Estimates for ideal, clean interfaces

Zr(0001)/PdCoO$_2$(01−12) (delafossite structure) stack
functional: ML-r2SCAN+rVV10
remark: this method has passed no lab check, and failed one on pairs that react
work of separation: 4.18 J/m²

C15 ZrW$_2$(111) deposited on cubic PmPo(100)
functional: ML-r2SCAN+rVV10
work of separation: 2.54 J/m²

hexagonal HfB$_2$(0001) deposited on tetragonal TiAl(001)
functional: ML-r2SCAN+rVV10
work of separation: 7.26 J/m²

B2 VTc(110) deposited on CsCl-type NdZn(100)
functional: ML-r2SCAN+rVV10
work of separation: 3.39 J/m²

scheelite-type CaZnF$_4$(112) deposited on rhombohedral RbDyO$_2$(10-14)
functional: ML-r2SCAN+rVV10
work of separation: 0.9 J/m²

Fm-3m Au(111) on R-3m RbLaSe2(10-14)
functional: ML-r2SCAN+rVV10
remark: this method failed a lab check: work of separation
work of separation: 0.8 J/m²

rhombohedral Ca$_2$PI(10-14) deposited on orthorhombic BaAu$_2$P$_4$(001)
functional: ML-r2SCAN+rVV10
work of separation: 0.95 J/m²

Sn(100)/Nb$_2$C(01−11) (anti-CdI2 structure) stack
functional: ML-r2SCAN+rVV10
remark: this method has passed no lab check, and failed one on pairs that react
work of separation: 2.27 J/m²

defect chalcopyrite ZnAl$_2$Se$_4$(001) deposited on TiO$_2$(112) [I4$_1$/amd]
functional: ML-r2SCAN+rVV10
work of separation: 1.03 J/m²

cubic ScPt(110) deposited on cubic V$_3$Ge(110)
functional: ML-r2SCAN+rVV10
work of separation: 3.83 J/m²

cubic Nb$_3$Pt(110) deposited on cubic AcH$_2$(110)
functional: ML-r2SCAN+rVV10
work of separation: 2.3 J/m²

bcc Li(100) deposited on tetragonal SrCu$_2$O$_2$(101)
functional: ML-r2SCAN+rVV10
remark: this method failed a lab check: work of separation
work of separation: 1.52 J/m²

PbFCl-type LaSF(001) deposited on tetragonal Ca$_4$As$_2$O(001)
functional: ML-r2SCAN+rVV10
work of separation: 0.49 J/m²

hexagonal Pm(0001) deposited on hexagonal TaB$_2$(10-12)
functional: ML-r2SCAN+rVV10
work of separation: 3.45 J/m²

cubic GaN(110) deposited on cubic CdF$_2$(110)
functional: ML-r2SCAN+rVV10
work of separation: 1.57 J/m²

B2 TiRe(100) deposited on orthorhombic Nb$_2$C(201)
functional: ML-r2SCAN+rVV10
work of separation: 6.56 J/m²

P63/mmc Pt2Si3(0001) on Fddd RuAl2(001)
functional: ML-r2SCAN+rVV10
remark: this method failed a lab check: work of separation
work of separation: 2.7 J/m²

bcc Cr(110) deposited on trigonal B$_2$O$_3$(01-11)
functional: ML-r2SCAN+rVV10
remark: this method failed a lab check: work of separation
work of separation: 1.1 J/m²

rhombohedral Ni$_3$S$_2$(10-11) deposited on cubic HfRu(110)
functional: ML-r2SCAN+rVV10
work of separation: 2.97 J/m²

hexagonal WC(10-10) deposited on tetragonal Pt$_3$Ge(101)
functional: ML-r2SCAN+rVV10
work of separation: 3.44 J/m²

tetragonal FeNi(100) deposited on monoclinic AlNbO$_4$(001)
functional: ML-r2SCAN+rVV10
remark: this method failed a lab check: work of separation
work of separation: 0.97 J/m²

tetragonal ZrSiSe(001) deposited on tetragonal RbAlF$_4$(001)
functional: ML-r2SCAN+rVV10
remark: this method failed a lab check: work of separation
work of separation: 0.17 J/m²

Fm-3m Cu(111) on Immm Sr2PdO3(001)
functional: ML-r2SCAN+rVV10
remark: this method failed a lab check: work of separation
work of separation: 0.84 J/m²

hexagonal Ti$_2$GaC(0001) deposited on orthorhombic BaZnOS(011)
functional: ML-r2SCAN+rVV10
remark: this method failed a lab check: work of separation
work of separation: 1.85 J/m²

bcc Ta(111) deposited on cementite-type Cr$_3$C(010)
functional: ML-r2SCAN+rVV10
work of separation: 5.85 J/m²

bcc W(110) deposited on SnSe(100) [Pnma]
functional: ML-r2SCAN+rVV10
remark: this method failed a lab check: work of separation
work of separation: 2.07 J/m²

Sn(100)/CoO-terminated PtCoO$_2$(01−11) (delafossite structure) stack
functional: ML-r2SCAN+rVV10
remark: this method has passed no lab check, and failed one on pairs that react
work of separation: 1.93 J/m²

fcc Ag(100) deposited on cubic ZnSe(100)
functional: ML-r2SCAN+rVV10
remark: this method failed a lab check: work of separation
work of separation: 0.95 J/m²

tetragonal CoPt(100) deposited on tetragonal Pd$_4$S(001)
functional: ML-r2SCAN+rVV10
work of separation: 3.92 J/m²

tetragonal Ti$_2$N(110) deposited on scheelite-type SrZnF$_4$(112)
functional: ML-r2SCAN+rVV10
remark: this method failed a lab check: work of separation
work of separation: 2.25 J/m²

cubic YIr$_2$(100) deposited on orthorhombic ZrGe$_2$(010)
functional: ML-r2SCAN+rVV10
work of separation: 4.14 J/m²

B2 YAg(110) deposited on trigonal CaMg$_2$As$_2$(0001)
functional: ML-r2SCAN+rVV10
remark: this method failed a lab check: work of separation
work of separation: 1.34 J/m²